Estimates, from a fitted model

compound | ML-estimated Debye temperature θ_D [K]
Lu1 Ni4 O1 = 348
Ag5 Ca2 O6 = 267
Ag1 N2 Sr1 = 304
Cs₀.₃K₂.₇Cu₃As₂ (R-3m, rhombohedral) = 205
As6 In4 Ir7 = 243
Ga5 Se8 = 239
Gd1 Pb1 Pd1 = 198
Nb1 Pt1 Sn1 = 245
Co4 Sb12 Tb1 = 294
P1 Pt3 V1 = 253
PtSb₁.₄₆Sn₀.₅₄ = 249
LiCu3Ru4O12 = 516
Cu₀.₉₅Na₀.₀₅ = 341
Nb₀.₈Zr₀.₂ = 237
Bi4 Pt3 Tb3 = 180
Pd3N2 = 323